Machine-learning estimates, not calculations

Mo2GaC (0001) on a LaRh2 (100) substrate by ML-r2SCAN+rVV10 -> work of separation W_sep 4.03 J/m^2